Estimates, from a fitted model

For each compound: ML-estimated bulk modulus [GPa]; ML-estimated volume per atom [Å³]; ML-estimated thermal conductivity [W/m·K]
MoIn2Ca3As4P2, 56 23 1.60
Ga12S, 59 19.0 22.2
Ge0.2Mn0.8O2 (P4_2/mnm, #136), 227 9.3 12.9
CsMgF3, 44.4 16.6 2.28
Sr2.2Ba0.8P4O13, 62 13.9 1.57
SrCa2Co2NiO7, 119 12.3 2.20
Nd2TmSb3, 62 30 8.9
Ga2Gd4O9, 128 14.4 3.87
ReSrH9, 26.5 9.7 2.23
SbWO2F3, 27.1 15.8 1.59
Ho2Se3, 60 27 1.98
Zn2MnSeH2O6, 60 11.9 1.29
GaZr3, 100 21 13.7
Mn3In2Si3O12, 156 11.1 3.60
MgLiSFO4, 63 10.9 2.78
AlH, 37.6 12.5 20.4
Mo4Ba7O19, 64 15.8 1.72
IrMgO4, 167 10.8 9.5
Mg0.68Fe0.32O, 159 9.7 8.3
Cu4Nb2O9, 91 11.9 2.71
Ge4.008P0.584As2.336, 53 21 4.87
Sc2BaS4, 71 23 2.03
Ba2CaEuS2Ru2O12, 82 14.0 2.50
NbS0.4O1.6, 168 13.2 3.09